Machine-learning estimates for possibly hypothetical materials (not simulated directly)

ML-r²SCAN+rVV10 predicts that PbBi2Te4 in bilayer form (remark: this method failed a lab check) has a work of separation of 0.31 J/m².
ML-r²SCAN+rVV10 gives NiCoSe3 in bilayer form (remark: this method failed a lab check) a work of separation of 0.60 J/m².
ML-r²SCAN+rVV10 gives Nb3SeBr7 in bilayer form (remark: this method failed a lab check) a work of separation of 0.25 J/m².
ML-r²SCAN+rVV10 gives TaOBr2 in bilayer form (remark: this method failed a lab check) a work of separation of 0.23 J/m².